TaSi2(10-11)/BaO(100) by ML-r2SCAN+rVV10 (remark: this method failed a lab check) → ideal work of separation (W_sep) 1.35 J m⁻²
K2PaF7(11-1)/Cu3TaS4(100) by ML-r2SCAN+rVV10 (remark: this method failed a lab check) → ideal work of separation (W_sep) 0.51 J m⁻²
Mo(110)/orthorhombic perovskite-type LaScO3(001) by ML-r2SCAN+rVV10 (remark: this method failed a lab check) → separation work 2.01 J m⁻²
CoPd5Pt6 (Immm) by ML-r2SCAN meta-GGA → E_form -0.05 eV atom⁻¹
Mg0.9375Cd0.0625S/AlP0.8125As0.1875 interface, (001) orientation, at the in-plane lattice constant of Si0.25Ge0.75 by ML-HSE06+SOC (remark: this method failed a lab check) → valence band offset of the first layer with respect to the second layer -1.80 eV
hexagonal NbN(10-11)/SrTiO3(100) by ML-r2SCAN+rVV10 (remark: this method failed a lab check) → ideal work of separation (W_sep) 3.11 J m⁻²
silver metagermanate (P2_12_12_1), Ag diffusion via vacancies, ion charge: 3, path: the easiest by ML-r2SCAN on a learned potential's paths → E_mig 0.30 eV
monolayer SnS2 on In(001) by ML-r2SCAN+rVV10 with HSE06 band edges (remark: this method failed a lab check) → electron Schottky barrier 0.20 eV
Lu3Si/HfO2, interfacial oxygen 7 nm⁻² by ML-r2SCAN meta-GGA (remark: a learned potential made the glass) → unrelaxed work of separation 3.87 J m⁻²
RuGa on Si(111), with segregated S by ML-r2SCAN with HSE06 band edges (remark: this method failed a lab check) → electron Schottky barrier 0.52 eV
Ba2Sc2Sb2S (I4/mmm) by ML-r2SCAN meta-GGA → electrical resistivity at 300 K 95 μΩ·cm
TiNb (R32) by ML-r2SCAN+rVV10 → estimated bandgap energy 0.00 eV
HoBiO2S (P2_1/m) by ML-r2SCAN meta-GGA → conduction-band effective mass 0.73 mₑ
In0.375Ga0.625As0.8125Sb0.1875/In0.375Al0.625As0.75P0.25 interface, (001) orientation, at the in-plane lattice constant of InP by ML-HSE06+SOC (remark: this method failed a lab check) → conduction band offset of the second layer with respect to the first layer 0.71 eV
Mg2BiIrO6 (I4/m) by ML-r2SCAN meta-GGA → conduction-band effective mass 2.29 mₑ
ZrPoSBr2 (P-1) by ML-r2SCAN+rVV10 → valence-band hole effective mass 1.00 mₑ
NbAl3/Si(111) contact by ML-r2SCAN with HSE06 band edges (remark: this method failed a lab check) → electron Schottky barrier 0.50 eV
Rb2Mg2Te3 (Pnma) by ML-r2SCANh → ε_s 8.6
Ba6TeSe6O4 (P1), (0 1 0) face by ML-r2SCAN+rVV10 → ionisation energy 3.83 eV
crystalline Ti3Hf/ZrO2 by ML-r2SCAN meta-GGA (remark: a learned potential made the glass) → unrelaxed work of separation 4.87 J m⁻²
Ca6OSe5 (C2/m) by ML-HSE06 hybrid DFT → estimated bandgap energy 3.19 eV
TlGdSe2 (R-3m), temperature: 300 K by ML-r2SCAN+rVV10 → lattice thermal conductivity κ_pure of isotopically pure material 1.57 W/(m·K)
ferroelectric orthorhombic zirconia, substitutional Cu impurity at the Zr site (Cu_Zr) by an ML model of the study of a defect (r2SCAN, against HSE06's band edges) (remark: further charges may be stable) → energy of formation of the defect with the Fermi energy at the gap centre, in the growth limit that favours it 0.98 eV
SrLa2MnO6 (Cc), O_i diffusion, path: the easiest by ML-r2SCAN+U on a learned potential's paths → E_mig 0.95 eV
HoInGa (Pnma) by ML-r2SCAN meta-GGA → plasma energy ħω_p (r2SCAN) 3.72 eV
amorphous Ge25As8S67 by an ML model of a learned potential → mass per unit volume 2.47 g/cm³
PdGe/ZnS(110) contact by ML-r2SCAN with HSE06 band edges (remark: this method failed a lab check) → electron Schottky barrier 1.66 eV
amorphous 46B2O3-43.8SiO2-10.2SrO (mol%) by ML-r2SCAN+rVV10 (remark: a learned potential made the glass) → modulus of elasticity in tension 38.1 GPa
amorphous Si0.9Zn0.1O0.486N0.943 by ML-r2SCAN with HSE06's shift (remark: a learned potential made the glass; this method failed a lab check) → estimated optical band gap (Tauc) 4.53 eV
Sr2MnZn3Ge4 (P-4m2) by ML-r2SCAN meta-GGA → estimated bandgap energy 0.00 eV
amorphous Sb46Ga6As10Se38 by an ML model of a learned potential → mass per unit volume 5.49 g/cm³
Ag2ScF5 (Pnma) by ML-r2SCAN meta-GGA → bulk modulus 72 GPa